Q: What does ML-r2SCAN give for Y<sub>2</sub>ZnNiLa (space group Imm2, orthorhombic)?
A: The interband contribution to ε<sub>2</sub> at 0.75 eV is 51.1.

Q: What does ML-r2SCAN give for GaTa<sub>4</sub>P<sub>2</sub>S (space group P-6m2, hexagonal)?
A: The interband contribution to ε<sub>2</sub> at 0.75 eV is 47.5.